# Properties predicted by machine learning for possibly hypothetical materials

1. Ba3Sb3As2H3S14 (#137): ML-r2SCAN+rVV10 hole mass 2.4 m_e